Rough figures, taken from calculations and perturbed at random

crystal  symmetry  case  theory  remark  result
bixbyite In2O3  -  nearest-neighbor pair of an O interstitial and a Ga atom occupying an In site  approximate HSE06  Ga_In–O_i(-2) is lower with its parts further apart; at or just beyond a band edge in HSE06  0/-2 charge-state transition energy above the VBM 2.83 eV
wurtzite AlN  P63mc  nearest-neighbor pair of a Mg atom occupying an Al site and a Li atom occupying an Al site  approximate HSE06  -  binding energy of the -3 complex -1.12 eV
h-BN  -  vacancy of N next to interstitial H  approximate HSE06  -  binding energy for v_N(+1) + H_i(-1) → v_N–H_i(0) 3.34 eV
wurtzite GaN  P63mc  B on Ga's site next to B on Ga's site  approximate HSE06  -  binding energy (positive if they attract) (B_Ga(0) + B_Ga(+1) → B_Ga–B_Ga(+1)) 0.41 eV
monoclinic HfO2  P21/c  Nb substituting for Hf immediately neighbouring C occupying one O site  approximate HSE06  -  binding energy of the +3 complex 0.77 eV
α-Al2O3  -  nearest-neighbor pair of a Ge atom occupying an Al site and C substituting for Al  approximate HSE06  C_Al–Ge_Al(-3) has rearranged away from the named sites; the host may rearrange around C_Al–Ge_Al(-3); C_Al–Ge_Al(-4) can rearrange into a lower defect; C_Al–Ge_Al(-4) has rearranged away from the named sites; the host may rearrange around C_Al–Ge_Al(-4); C_Al–Ge_Al(-4) may not be converged  E(-3/-4) − E_VBM 6.47 eV
C  Fd-3m  complex of As in place of one C atom and O in place of one C atom  approximate HSE06  As_C–O_C(0) has rearranged away from the named sites; As_C–O_C(-1) is lower with its parts further apart  transition level above valence band (0/-1) 3.81 eV
cubic InP  F-43m  complex of Cd replacing an In atom and substitutional Si on the In sublattice  approximate HSE06  -  complex binding energy for total charge 0 0.29 eV
ZrSiO4  I41/amd  aluminum atom occupying a silicon site  approximate HSE06  -  transition level for +1/0 relative to the VBM 0.65 eV
orthorhombic Si2N2O  -  F on O's site next to N on O's site  approximate HSE06  F_O–N_O(-2) has rearranged away from the named sites  position of the 0/-2 level above the VBM 4.6 eV
Ta  -  He_int, bcc  approximate r2SCAN  -  rate-limiting migration barrier (in all three dimensions) 0.08 eV
CaF2  Fm-3m  sodium substituting for calcium paired with an extra, interstitial fluorine atom  approximate HSE06  -  association energy for Na_Ca(0) + F_i(0) → Na_Ca–F_i(0) 0.68 eV
4H-SiC  -  As on Si's site next to Sc on Si's site  approximate HSE06  -  binding energy evaluated at the valence band's top 0.18 eV
low quartz (SiO2)  -  Al_Si-C_O complex  approximate HSE06  -  fixed-charge binding energy for Al_Si(-1) + C_O(+2) → Al_Si–C_O(+1) 2.65 eV
silicon  -  nearest-neighbor pair of Se substituting for Si and a Ga_Si substitution  approximate HSE06  at or just beyond a band edge in HSE06  ε(0/-1) referenced to the valence band edge 1.52 eV
HfZrO4  Pc  nearest-neighbor pair of a H atom at an interstitial site and a missing Zr atom, an ordered alloy  approximate HSE06  the host may rearrange around v_Zr–H_i(0)  0/-1 level, VBM-referenced 1.48 eV